monoclinic K2Cu7As3Se2S8 (P21/c) by ML-r²SCAN and r²SCAN+rVV10 → εs 10.5
tetragonal AcMg2B3O8 (P4/nbm) by ML-DFT-r2SCAN → εs 10.3
Ag3H32C17Br3N22 (C2/c) by ML-DFT-r2SCAN → εs 5.42
cubic Ba2GaRuO6 (Fm-3m) by ML-DFT-r2SCAN → εs 29.2
Os4Sb2O11 (P-1) by ML-DFT-HSE06 → εs 23.1
rhombohedral LaAl3(InO3)4 (R32) by ML-DFT-r2SCAN → εs 16.7
rhombohedral Mg2ScNbO6 (R3) by ML-DFT-r2SCAN → εs 19.1
monoclinic RaCl2·2H2O (C2/c) by ML-DFT-r2SCAN → εs 7.7
monoclinic GdLiS2 (P21/c) by ML-r²SCAN and HSE06 → εs 15.7
monoclinic Tl2TiTa2WO11 (C2/c) by ML-r²SCAN and HSE06 → εs 95
orthorhombic Ca4In6O13 (Iba2) by ML-DFT-r2SCAN → εs 13.6
tetragonal YMgAsO (P4/nmm) by ML-DFT-r2SCAN → εs 20.8
MgZn8Te5S4 (P3m1) by ML-r²SCAN and r²SCAN+rVV10 → εs 9.4
triclinic Ba2CaMgZnAs4 (P-1) by ML-r²SCAN and r²SCAN+rVV10 → εs 17.4
monoclinic Rb2CrO4 (C2/m) by ML-DFT-HSE06 → εs 6.37
monoclinic CsNa2Cl3·2H2O (C2/c) by ML-DFT-r2SCAN → εs 6.24
CaTaF7 (P21/m) by ML-DFT-r2SCAN → εs 9.6
Zn4O3Se (P-43m) by ML-r²SCAN and r²SCAN+rVV10 → εs 10.0
orthorhombic Zn3Br2Cl (Pnma) by ML-DFT-r2SCAN → εs 8.8
double perovskite Sr2YBiO6 by ML-DFT-r2SCAN → εs 18.3
Eu3InGa2N6 (R32) by ML-DFT-r2SCAN → εs 25.2
monoclinic KSnO(AsO4) (C2/c) by ML-DFT-r2SCAN → εs 8.9
orthorhombic Fe2(HPO3)F2 (Pnma) by ML-r²SCAN+U and HSE06 → εs 6.7
monoclinic K2S2O7 (C2/c) by ML-DFT-r2SCAN → εs 5.42
orthorhombic La2O3 (Pnma) by ML-DFT-r2SCAN → εs 34.0
monoclinic Rb2Ti2O5 (C2/m) by ML-r²SCAN+U and HSE06 → εs 11.8
trigonal KMg2ScS4 (P-3m1) by ML-DFT-r2SCAN → εs 11.0
monoclinic BiSr2BP2O10 (P21/m) by ML-r²SCAN+U and HSE06 → εs 11.8
rhombohedral MgBiAsSe (R3m) by ML-r²SCAN and r²SCAN+rVV10 → εs 35.8
rhombohedral Ba2EuB6Se12 (R-3c) by ML-DFT-r2SCAN → εs 9.0
Ca2CuWO6 (P-1) by ML-r²SCANh → εs 22.3
orthorhombic K2BeF4 (Pnma) by ML-DFT-r2SCAN → εs 6.16